Task: estimate the ML-DFT (r2SCAN) result for tetragonal Ni$_{2}$RuNpN [P4/mmm, no. 123].
Answer: spin polarisation of current -12 %